ML-r2SCAN+rVV10 with HSE06 band edges gives Imm2 Cu2SnTe3(010) on Cmcm Ca3VN3(100) (remark: this method failed a lab check) a Schottky barrier to the conduction band of 1.28 eV. ML-r2SCAN+rVV10 with HSE06 band edges predicts that cubic Nb(100) on a tetragonal TlInSe<sub>2</sub>(100) substrate, fit 4 (remark: this method failed a lab check) has a Schottky barrier to the conduction band of 0.09 eV. ML-r2SCAN+rVV10 with HSE06 band edges predicts that tetragonal MoB(001) on a tetragonal Cu<sub>2</sub>S(101) substrate (remark: this method failed a lab check) has a Schottky barrier to the conduction band of 0.61 eV. ML-r2SCAN+rVV10 with HSE06 band edges predicts that orthorhombic PtGe(001) on a rhombohedral NdAlO<sub>3</sub>(10-11) substrate (remark: this method failed a lab check; 4f levels left out) has a Schottky barrier to the conduction band of 1.77 eV. ML-r2SCAN+rVV10 with HSE06 band edges predicts that orthorhombic HfSi(001) on a cubic KH(100) substrate (remark: this method failed a lab check) has a Schottky barrier to the conduction band of 0.90 eV. ML-r2SCAN+rVV10 with HSE06 band edges predicts that cubic TiRu(100) on a tetragonal ZnGa<sub>2</sub>Se<sub>4</sub>(100) substrate (remark: this method failed a lab check) has a Schottky barrier to the conduction band of 1.20 eV. ML-r2SCAN+rVV10 with HSE06 band edges gives P6/mmm YSi2(10-10) on P63/mmc InGaO3(10-12) (remark: this method failed a lab check) a Schottky barrier to the conduction band of -0.31 eV. ML-r2SCAN+rVV10 with HSE06 band edges predicts that Cmc21 MoP2(010) on Pm-3m LaAlO3(110) (remark: this method failed a lab check) has a Schottky barrier to the conduction band of 1.13 eV. ML-r2SCAN+rVV10 with HSE06 band edges gives P63/mmc Zr3Al3C5(0001) on P63mc ZnO(11-20) (remark: this method failed a lab check) a Schottky barrier to the conduction band of -0.06 eV. ML-r2SCAN+rVV10 with HSE06 band edges predicts that cubic Nb<sub>3</sub>Sn(100) on a hexagonal K<sub>3</sub>As(0001) substrate (remark: this method failed a lab check) has a Schottky barrier to the conduction band of -0.29 eV. ML-r2SCAN+rVV10 with HSE06 band edges gives cubic Cu(100) on a cubic FeSi(100) substrate (remark: this method failed a lab check) a Schottky barrier to the conduction band of 0.82 eV. ML-r2SCAN+rVV10 with HSE06 band edges gives tetragonal IrO<sub>2</sub>(100) on a tetragonal BaSrTi<sub>2</sub>O<sub>6</sub>(110) [perovskite (100)] substrate (remark: this method failed a lab check) a Schottky barrier to the conduction band of 1.09 eV. ML-r2SCAN+rVV10 with HSE06 band edges gives tetragonal V<sub>5</sub>Si<sub>3</sub>(101) on an orthorhombic Ca<sub>3</sub>VN<sub>3</sub>(001) substrate (remark: this method failed a lab check) a Schottky barrier to the conduction band of 0.57 eV. ML-r2SCAN+rVV10 with HSE06 band edges gives cubic HfIr<sub>3</sub>(110) on an orthorhombic CdP<sub>2</sub>(100) substrate (remark: this method failed a lab check) a Schottky barrier to the conduction band of 0.97 eV. ML-r2SCAN+rVV10 with HSE06 band edges predicts that cubic Au(100) on a rhombohedral LaCuO<sub>2</sub>(01-12) substrate (remark: this method failed a lab check) has a Schottky barrier to the conduction band of 2.15 eV. ML-r2SCAN+rVV10 with HSE06 band edges predicts that cubic YRh<sub>2</sub>(100) on a tetragonal Cu<sub>2</sub>CdSnS<sub>4</sub>(001) substrate (remark: this method failed a lab check) has a Schottky barrier to the conduction band of 0.41 eV. ML-r2SCAN+rVV10 with HSE06 band edges gives monoclinic TaAs<sub>2</sub>(100) on a cubic ZnGa<sub>2</sub>O<sub>4</sub>(110) substrate (remark: this method failed a lab check) a Schottky barrier to the conduction band of 0.87 eV. ML-r2SCAN+rVV10 with HSE06 band edges gives orthorhombic IrGe(001) on a trigonal Li<sub>2</sub>CeN<sub>2</sub>(0001) substrate (remark: this method failed a lab check) a Schottky barrier to the conduction band of 0.91 eV. ML-r2SCAN+rVV10 with HSE06 band edges gives cubic YNi<sub>2</sub>(100) on a trigonal BaMg<sub>2</sub>Sb<sub>2</sub>(0001) substrate (remark: this method failed a lab check) a Schottky barrier to the conduction band of 0.33 eV. ML-r2SCAN+rVV10 with HSE06 band edges gives cubic PtIn<sub>2</sub>(111) on an orthorhombic PdS<sub>2</sub>(001) substrate (remark: this method failed a lab check) a Schottky barrier to the conduction band of 0.27 eV. ML-r2SCAN+rVV10 with HSE06 band edges predicts that Im-3m Fe(110) on I-42d MgSiAs2(001) (remark: this method failed a lab check) has a Schottky barrier to the conduction band of 1.01 eV. ML-r2SCAN+rVV10 with HSE06 band edges predicts that Pnma IrGe(101) on P63/mmc MoS2(0001) (remark: this method failed a lab check) has a Schottky barrier to the conduction band of 0.61 eV. ML-r2SCAN+rVV10 with HSE06 band edges predicts that Pm-3m SrTl(111) on P42/mnm FeF2(110) (remark: this method failed a lab check) has a Schottky barrier to the conduction band of 1.64 eV. ML-r2SCAN+rVV10 with HSE06 band edges predicts that Pm-3m CoGa(111) on Fm-3m Cs2GeF6(111) (remark: this method failed a lab check) has a Schottky barrier to the conduction band of 2.08 eV.